Estimates, from a fitted model

For each compound: ML-estimated highest optical phonon frequency [cm⁻¹]; ML-estimated melting point [K]
ZnPO₃ (C2/m): 1093 1217
Hf4GeN3: 542 2794
KAgMnGe4O10: 902 1313
Rb₄ZnSe₃: 211 1063
CaBZrO₄F (C2/c): 1278 1820
Ce₂Tc₂S₇: 393 1538
Cs2Pt0.9Pd0.1C2 (P-3m1): 1869 1104
PtGe₇SnAuC₂: 531 867